Machine-learning estimates, not calculations

Crystal  Symmetry  Case  Method  Remark  Result
alpha-SnO  P4/nmm  As on the Sn site next to a vacancy on the O site  ML-predicted HSE06  shallow levels aren't counted  +1/-1 thermodynamic level (from VBM) 0.54 eV
wurtzite AlN  P63mc  Ca_Al-Cd_Al pair  ML-HSE06  -  pair binding energy for a Fermi level at mid-gap -0.57 eV
hexagonal La2O3  P-3m1  first-neighbour pair formed by Sr occupying one La site and Si substituting for O  ML-estimated HSE06  shallow levels aren't counted  CBM-referenced depth of ε(-1/-2) 1.69 eV
HfSiO4  I41/amd  complex of the Be-on-Si substitution and a single K interstitial at nearest-neighbour separation  ML-estimated HSE06  -  binding energy (positive if they attract) (Fermi level at mid-gap) 1.64 eV